{"formula": "InGaAs (In fraction 0.6875)–In0.875Al0.125P0.6875Sb0.3125 heterointerface, strained to In0.75Al0.25P (001)", "xc": "ML-HSE06 + SOC", "remark": "this method failed a lab check", "ΔEc (In0.875Al0.125P0.6875Sb0.3125 relative to In0.6875Ga0.3125As) [eV]": 0.53}
{"formula": "InAlAs (In fraction 0.875)–InGaP (In fraction 0.8125) heterointerface, strained to InP (001)", "xc": "ML-HSE06 + SOC", "remark": "this method failed a lab check", "ΔEc (In0.8125Ga0.1875P relative to In0.875Al0.125As) [eV]": 0.33}
{"formula": "HgCdS (Hg fraction 0.5625)–InGaP (In fraction 0.6875) heterointerface, strained to Hg0.25Mg0.75Se (001)", "xc": "ML-HSE06 + SOC", "remark": "this method failed a lab check", "ΔEc (In0.6875Ga0.3125P relative to Hg0.5625Cd0.4375S) [eV]": 0.80}
{"formula": "In0.1875Ga0.8125As/AlAs0.3125P0.625Sb0.0625 on GaAs(001)", "xc": "ML-HSE06 + SOC", "remark": "this method failed a lab check", "ΔEc (AlAs0.3125P0.625Sb0.0625 relative to In0.1875Ga0.8125As) [eV]": 0.02}
{"formula": "Si0.09375Ge0.90625/In0.625Al0.375P on GaAs(001)", "xc": "ML-HSE06 + SOC", "remark": "this method failed a lab check", "ΔEc (In0.625Al0.375P relative to Si0.09375Ge0.90625) [eV]": 0.27}
{"formula": "InP/In0.8125Al0.1875As on GaSb(110)", "xc": "ML-HSE06 + SOC", "remark": "this method failed a lab check", "ΔEc (In0.8125Al0.1875As relative to InP) [eV]": -0.09}
{"formula": "GaSb–GaAsSb (Sb fraction 0.4375) heterointerface, strained to GaSb (001)", "xc": "ML-HSE06 + SOC", "remark": "this method failed a lab check", "ΔEc (GaAs0.5625Sb0.4375 relative to GaSb) [eV]": -0.49}
{"formula": "InAlAs (In fraction 0.125)–InGaP (In fraction 0.625) heterointerface, strained to InP (001)", "xc": "ML-HSE06 + SOC", "remark": "this method failed a lab check", "ΔEc (In0.625Ga0.375P relative to In0.125Al0.875As) [eV]": -0.31}
{"formula": "In0.25Al0.75As0.4375Sb0.5625/In0.25Ga0.75As0.75Sb0.25 on In0.5Al0.5As(001)", "xc": "ML-HSE06 + SOC", "remark": "this method failed a lab check", "ΔEc (In0.25Ga0.75As0.75Sb0.25 relative to In0.25Al0.75As0.4375Sb0.5625) [eV]": -0.78}
{"formula": "GaN–InAlN (In fraction 0.1875) heterointerface, strained to In0.0625Ga0.9375N (0001)", "xc": "ML-HSE06 + SOC", "remark": "this method failed a lab check", "ΔEc (In0.1875Al0.8125N relative to GaN) [eV]": 0.35}
{"formula": "In0.625Ga0.375As0.9375P0.0625–Al0.5625Ga0.4375As0.4375Sb0.5625 heterointerface, strained to InP (110)", "xc": "ML-HSE06 + SOC", "remark": "this method failed a lab check", "ΔEc (Al0.5625Ga0.4375As0.4375Sb0.5625 relative to In0.625Ga0.375As0.9375P0.0625) [eV]": 0.99}
{"formula": "In0.125Ga0.875As0.1875Sb0.8125–InGaSb (In fraction 0.375) heterointerface, strained to AlP (001)", "xc": "ML-HSE06 + SOC", "remark": "this method failed a lab check", "ΔEc (In0.375Ga0.625Sb relative to In0.125Ga0.875As0.1875Sb0.8125) [eV]": -0.17}